ML estimates for possibly hypothetical materials.

formula	space group	method	largest phonon frequency in the Brillouin zone [cm^-1]
Sr5B4O10F2	C2/c	ML-r²SCAN	1411
Ta3AlC2 MAX phase	-	ML-r²SCAN	711